Estimates from a network trained on simulations for known or invented materials (not simulated directly):

Crystal  Symmetry  Method  Compression modulus [GPa]
HfIrAl2  Cmcm  ML-r2SCAN  159